These calculated values have been blurred a little, so none is exact.

Result for Mg_C–C_i in diamond (C) (remark: Mg_C–C_i(0) has rearranged away from the named sites), approximate HSE06 level, binding energy (positive if they attract) (between neutral defects): about 4.65 eV.
The entry for B_Be–Li_Be in wurtzite BeO (remark: some electrons of B_Be–Li_Be(-4) may be the host's own; B_Be–Li_Be(-4) may not be converged) records the approximate PBE0 transition level above valence band (-2/-4) as about 9.37 eV.
System: Al on Sc's site next to a vacancy of Sc in cubic Sc2O3 (Ia-3) (remark: the host may rearrange around Al_Sc–v_Sc(+2); the host may rearrange around Al_Sc–v_Sc(+1)); functional: approximate r2SCAN; transition level above valence band (+2/+1): -0.4 eV.
This section concerns the Si–vacancy pair moving on the Rh sublattice in fcc Rh (Fm-3m), whose vacancy formation energy in approximate r2SCAN is 1.18 eV.
We report the approximate r2SCAN upper bound on the migration barrier (in all three dimensions) for the Ca–vacancy pair moving on the Ga sublattice in β-Ga2O3 (C2/m, charge state -4) (remark: The guest and the vacancy have formal charges of one sign, so they may repel, and be kept together only by the definition; In r2SCAN a form with the empty site further from the guest, or the host further rearranged, lies up to 0.5 eV below the lowest compact form; The r2SCAN search in 90 sites also met a path whose top is at only about 1.8 eV) as 3.2 eV.
Estimated electron barrier from the lower sheet into the upper for GeH/BiOBr bilayer (approximate r2SCAN+rVV10 with HSE06 band edges): about 1.89 eV.
The metastable transition level below conduction band (-1/-2) obtained with approximate HSE06 for Al_Si–P_Si in zircon-type HfSiO4 (remark: Al_Si–P_Si(-2) has rearranged away from the named sites) is 2.6 eV.
